Crystal, Symmetry, Functional, Result
NaBiF4 (sodium bismuth tetrafluoride), I41/a, ML-r2SCAN meta-GGA, high-frequency dielectric constant 2.7
C4H8N4O2, P-1, ML-r2SCAN meta-GGA, optical dielectric constant calculated with r2SCAN 2.7
MgCd2Co4S9, R3, ML-r2SCAN meta-GGA, optical dielectric constant calculated with r2SCAN 12
BaZn2(BO3)2, P212121, ML-HSE06 hybrid DFT, high-frequency dielectric constant 2.9
Mg2ScTaO6, P21/c, ML-r2SCAN meta-GGA, optical dielectric constant calculated with r2SCAN 4.2
Lu2Zr2O7, C2/m, ML-r2SCAN meta-GGA, optical dielectric constant calculated with r2SCAN 3.6
Rb3BiS3, P-31m, ML-r2SCAN meta-GGA, high-frequency dielectric constant 3.8
CsNbO3, R3m, ML-r2SCAN meta-GGA, high-frequency dielectric constant 4.5